Estimated by a model fitted to DFT

crystal & theory & remark & work of separation [J/m²] \\
\hline
L12 ThRh$_3$(111) grown on rhombohedral La$_4$Ti$_3$O$_{12}$(0001) & estimated r²SCAN+rVV10 & this method failed a lab check: work of separation & 1.95 \\
rhombohedral perovskite CsGeI$_3$(11$\bar{2}$0) grown on orthorhombic ScAlN$_2$(010) [wurtzite (10-10)] & estimated r²SCAN+rVV10 & - & 1.41 \\